## PdZn (Cmmm, orthorhombic)
ML-DFT-r2SCAN results
absorption cross section per unit volume of a small sphere in water from 400 to 700 nm: 25.2 μm²/μm³

## Sc3Bi2Si3 (Cmcm)
ML-DFT-r2SCAN results
absorption cross section per unit volume of a small sphere in water from 400 to 700 nm: 12.5 μm²/μm³

## TiIn$_4$Cu$_8$Au$_{10}$ (Cm, monoclinic)
ML-DFT-r2SCAN results
absorption cross section per unit volume of a small sphere in water from 400 to 700 nm: 14.6 μm²/μm³

## HfAsBaPd (Pmmm, orthorhombic)
ML-DFT-r2SCAN results
absorption cross section per unit volume of a small sphere in water from 400 to 700 nm: 14.5 μm²/μm³